Estimates, from a fitted model

# ML-estimated hardness [gigapascals]; ML-estimated melting temperature T_m [K]; ML-estimated Debye temperature [kelvin]
cubic Fe$_{2.4}$V$_{0.6}$Ge [Fm-3m] | 7.1 1537 433
CeGa4H | 4.72 1094 304
hexagonal TaDy$_2$ [P6$_3$/mmc] | 1.32 1766 188
TiGe | 8.4 1821 473
Ni$_8$RuSe$_8$ | 2.36 1220 293
HfZrTaMnVN$_5$ | 14.2 2241 496
MoNiC$_2$ | 15.4 1851 627
Pd$_5$Se$_4$ | 2.55 1115 242
PdAs | 3.34 993 240
MnGa$_{0.9}$Co$_{2.1}$ | 6.4 1539 387